Thanks — so TiBMg has an ML-estimated elastic constant C13 of 76 GPa, right?
Thanks — so Al9CrFe3Co6Ni2 has an ML-estimated elastic constant C13 of 110 GPa, right?